Estimates, from a fitted model

Table. ML-estimated Debye characteristic temperature [K].
SbIr<sub>3</sub> is 269
Ta4Ag3Te16 is 156
Cr<sub>3</sub>Re<sub>2</sub>Si<sub>3</sub> is 460
MgPd<sub>0.75</sub>Cu<sub>0.5</sub>Sb is 266
LuCo<sub>2</sub>B<sub>2</sub>C is 423
CaOsGe<sub>3</sub> is 268
Cu0.55Ag0.4In0.75Ga0.25Te2 is 184
CuTe3.93Ir2S0.07 is 160